Neural-network predictions for materials that may not exist (not first-principles results).

ML-DFT (r2SCAN) gives Na₂VO₃ (Cmc2₁, orthorhombic) (at 300 K) an isotopically pure lattice thermal conductivity of 4.2 W/(m K).
ML-DFT (r2SCAN) gives CuFe₂Po₃ (P4/nmm, tetragonal) (at 300 K) an isotopically pure lattice thermal conductivity of 2.17 W/(m K).
ML-DFT (r2SCAN) gives SrZnO₂ (Pnma, orthorhombic) (at 300 K) an isotopically pure lattice thermal conductivity of 5.3 W/(m K).
ML-DFT (r2SCAN) predicts that RbPrCdS₃ (P6₃mc, hexagonal) (temperature: 300) has a mean lattice thermal conductivity with one isotope of each element at 300 K by the Boltzmann equation in r2SCAN of 1.44 W/(m K).
ML-DFT (r2SCAN) predicts that KLiNdNbO₅ (P4/nmm, tetragonal) (at 300 K) has an isotopically pure lattice thermal conductivity of 3.08 W/(m K).
ML-r2SCAN+rVV10 gives Tl₂TiBrCl₅ (I4mm, tetragonal) a mean lattice thermal conductivity with one isotope of each element at 300 K by the Boltzmann equation in r2SCAN of 0.47 W/(m K).
ML-DFT (r2SCAN) predicts that Zn₃MoO₆ (R3̄, rhombohedral) (temperature: 300) has a mean lattice thermal conductivity with one isotope of each element at 300 K by the Boltzmann equation in r2SCAN of 1.83 W/(m K).
ML-DFT (r2SCAN) gives TmWO4Cl (P-1) (at 300 K) an isotopically pure lattice thermal conductivity of 2.26 W/(m K).
ML-r2SCAN+U gives LiHoV3CrTeO10 (P-1) (at 300 K) an isotopically pure lattice thermal conductivity of 4.4 W/(m K).
ML-DFT (r2SCAN) gives CsBrO3 (I4cm) (temperature: 300) a mean lattice thermal conductivity with one isotope of each element at 300 K by the Boltzmann equation in r2SCAN of 0.84 W/(m K).
ML-r2SCAN+U predicts that CaNiTaO₆ (C2, monoclinic) (at 300 K) has an isotopically pure lattice thermal conductivity of 4.5 W/(m K).
ML-r2SCAN+rVV10 gives Cs₂PdNi₂ (Cmcm, orthorhombic) (temperature: 300) a mean lattice thermal conductivity with one isotope of each element at 300 K by the Boltzmann equation in r2SCAN of 1.04 W/(m K).
ML-DFT (r2SCAN) predicts that Al₂Ga₅FePdO₁₄ (Pmmm, orthorhombic) (at 300 K) has an isotopically pure lattice thermal conductivity of 19.7 W/(m K).
ML-DFT (r2SCAN) predicts that MgZn₃Si₄N₈ (Pmn2₁, orthorhombic) has a mean lattice thermal conductivity with one isotope of each element at 300 K by the Boltzmann equation in r2SCAN of 45 W/(m K).
ML-r2SCAN+rVV10 predicts that Ru₂SnSe₄ (Pnma, orthorhombic) has a mean lattice thermal conductivity with one isotope of each element at 300 K by the Boltzmann equation in r2SCAN of 4.3 W/(m K).
ML-DFT (r2SCAN) predicts that NaLa₆Sc₂ReO₁₆ (C2/c, monoclinic) (at 300 K) has an isotopically pure lattice thermal conductivity of 2.50 W/(m K).
ML-DFT (r2SCAN) gives MgTaO₄·H₂O (C2/c, monoclinic) (at 300 K) an isotopically pure lattice thermal conductivity of 4.8 W/(m K).
ML-DFT (r2SCAN) predicts that MgSiN₂ (I4̄2d, tetragonal) has a mean lattice thermal conductivity with one isotope of each element at 300 K by the Boltzmann equation in r2SCAN of 69 W/(m K).
ML-DFT (r2SCAN) gives CoPd3O6 (Cmmm) a mean lattice thermal conductivity with one isotope of each element at 300 K by the Boltzmann equation in r2SCAN of 22.6 W/(m K).
ML-DFT (r2SCAN) predicts that LuInO₃ (P6₃cm, hexagonal) has a mean lattice thermal conductivity with one isotope of each element at 300 K by the Boltzmann equation in r2SCAN of 9.5 W/(m K).
ML-r2SCAN+U predicts that SrP₆W₂S₂O₂₇ (Cmm2, orthorhombic) (at 300 K) has an isotopically pure lattice thermal conductivity of 0.95 W/(m K).
ML-DFT (r2SCAN) gives Y₂ZnO₄ (C2/m, monoclinic) (at 300 K) an isotopically pure lattice thermal conductivity of 2.95 W/(m K).
ML-r2SCAN+rVV10 gives MgCd₄Te₅ (R3m, rhombohedral) (at 300 K) an isotopically pure lattice thermal conductivity of 4.1 W/(m K).
ML-DFT (r2SCAN) predicts that LaPtBi (F4̄3m, cubic) (temperature: 300) has a mean lattice thermal conductivity with one isotope of each element at 300 K by the Boltzmann equation in r2SCAN of 2.34 W/(m K).